These calculated values have been blurred a little, so none is exact

crystal; system; functional; thermodynamic charge transition level (0/-1) from the valence band [eV]
ferroelectric orthorhombic HfO2; Ti_Hf substitution paired with yttrium in place of one hafnium atom; approximate HSE06; 0.77